# Surrogate-model predictions for real and hypothetical materials

TePtGe (P-6m2) by ML-r2SCAN → elastic constant C13 62 GPa